Machine-learning estimates, not calculations

With ML-estimated HSE06, we obtain for the selenium–hafnium complex (Se_P–Hf_Ga) in cubic gallium phosphide a binding energy of the complex ((Hf_Ga–Se_P)⁺² from Hf_Ga⁺¹ + Se_P⁺¹, positive means attraction) of -0.43 eV.

Calculations on the scandium–bromine complex (Sc_Ti–Br_O) in rutile titanium dioxide with estimated HSE06 yield a binding energy of the complex ((Br_O–Sc_Ti)⁰ from Br_O⁺¹ + Sc_Ti⁻¹, positive means attraction) of 0.06 eV.

With ML-HSE06, we obtain for a defect pair of the vanadium interstitial and a substitutional arsenic dopant in cubic diamond (carbon) (remark: shallow levels aren't counted) a transition level ε(+1/0) measured from the VBM of 3.06 eV.

Calculations on N on O's site next to Na on Al's site in alpha-Al2O3 [R-3c] with ML-HSE06 (remark: shallow levels aren't counted) yield a transition level ε(-1/-2) measured from the VBM of 2.67 eV.

Calculations on Fe on Hf's site next to Fe on Hf's site in HfSiO4 [I41/amd] with ML-HSE06 (remark: shallow levels aren't counted) yield a transition level ε(-2/-3) measured from the VBM of 4.63 eV.

Calculations on the nickel–hydrogen complex (Niᵢ–Hᵢ) in ZB gallium arsenide with ML-estimated HSE06 (remark: shallow levels aren't counted) yield a transition level ε(+1/-1) measured from the VBM of 0.82 eV.

Calculations on zirconium interstitial migration in beryllium oxide (BeO) [P6₃mc] (wurtzite, charge state +2) with surrogate r2SCAN yield a migration barrier of 1.71 eV.

With ML-r2SCAN, we obtain for Cd migration by the interstitial mechanism in SiC [P63mc] (4H, charge +2) a migration barrier of 1.36 eV.

Calculations on the oxygen–arsenic complex (O_Ge–As_Ge) in diamond-cubic germanium with estimated HSE06 yield a binding energy of the complex (neutral pair from neutral constituents, positive means attraction) of 1.05 eV.

With ML-predicted HSE06, we obtain for the beryllium–nitrogen complex (Beᵢ–N_O) in rutile germanium dioxide a binding energy of the complex (p-type limit, EF = Ev, positive means attraction) of -1.69 eV.

Calculations on In on Zr's site next to La on Zr's site in HfZrO4 [Pc] (an ordered alloy) with ML-HSE06 yield a binding energy of the complex ((In_Zr–La_Zr)⁻² from In_Zr⁻¹ + La_Zr⁻¹, positive means attraction) of -0.1 eV.

Calculations on As on In's site next to Y on Ga's site in InGaZnO4 [P2/m] (an ordered alloy) with ML-estimated HSE06 yield a binding energy of the complex ((As_In–Y_Ga)⁰ from As_In⁰ + Y_Ga⁰, positive means attraction) of 0.31 eV.